Calculated results with some random noise added

| crystal | symmetry | case | functional | remark | result |
|---|---|---|---|---|---|
| monoclinic hafnium oxide | - | pair made of Mg on the Hf site and Mg on the Hf site (Mg_Hf–Mg_Hf) | approximate HSE06 hybrid DFT | Mg_Hf–Mg_Hf(-4) may not be converged | E_b (isolated defects minus complex) for Mg_Hf (q = -2) + Mg_Hf (q = -2) → (Mg_Hf-Mg_Hf) (q = -4) -0.51 eV |
| silicon-I | - | pair made of substitutional Ge and substitutional Te (Ge_Si–Te_Si) | approximate HSE06 hybrid DFT | - | E_b (isolated defects minus complex) for Ge_Si (q = 0) + Te_Si (q = 0) → (Ge_Si-Te_Si) (q = 0) 0.2 eV |
| monoclinic ZrO2 | P21/c | Si on Zr's site next to Si on Zr's site | approximate HSE06 hybrid DFT | some electrons of Si_Zr–Si_Zr(-2) may be the host's own | E_b (isolated defects minus complex) for Si_Zr (q = -1) + Si_Zr (q = -1) → (Si_Zr-Si_Zr) (q = -2) 0.92 eV |
| alpha-alumina | R-3c | pair made of Ca on the Al site and the O vacancy (Ca_Al–V_O) | approximate HSE06 hybrid DFT | - | E_b (isolated defects minus complex) for Fermi level at the conduction band minimum 0.2 eV |
| HZO | Pc | pair made of F on the O site and La on the Hf site (F_O–La_Hf), ordered arrangement of the alloy atoms | approximate HSE06 hybrid DFT | - | ε(1+/0) − E_v 0.87 eV |
| zincblende gallium arsenide | - | pair made of C on the As site and Cu on the Ga site (C_As–Cu_Ga) | approximate HSE06 hybrid DFT | C_As–Cu_Ga(0) may not be converged | E_b (isolated defects minus complex) for C_As (q = -1) + Cu_Ga (q = 0) + h⁺ → (C_As-Cu_Ga) (q = 0) -0.14 eV |
| quartz (silica) | P3221 | pair made of Mg on the Si site and Sn on the Si site (Mg_Si–Sn_Si) | approximate HSE06 hybrid DFT | the host may rearrange around Mg_Si–Sn_Si(0) | ε(0/1-) − E_v 3.03 eV |
| wurtzite GaN | P63mc | S on N's site next to Sc on Ga's site | approximate HSE06 hybrid DFT | - | E_b (isolated defects minus complex) for S_N (q = +1) + Sc_Ga (q = 0) → (S_N-Sc_Ga) (q = +1) 0.37 eV |
| anatase TiO2 | I41/amd | N on O's site next to Y on Ti's site | approximate HSE06 hybrid DFT | - | E_b (isolated defects minus complex) for N_O (q = +2) + Y_Ti (q = -1) → (N_O-Y_Ti) (q = +1) 0.78 eV |
| hexagonal lanthanum oxide | P-3m1 | pair made of Sr on the La site and H at an interstitial site (Sr_La–H_i) | approximate HSE06 hybrid DFT | - | E_b (isolated defects minus complex) for neutral defects 4.81 eV |
| h-BN | P63/mmc | C on B's site next to Mg on B's site | approximate HSE06 hybrid DFT | - | E_b (isolated defects minus complex) for neutral defects 3.35 eV |
| cubic calcium fluoride | - | pair made of Y on the Ca site and Y on the Ca site (Y_Ca–Y_Ca) | approximate HSE06 hybrid DFT | the host may rearrange around Y_Ca–Y_Ca(0) | E_b (isolated defects minus complex) for neutral defects 1.35 eV |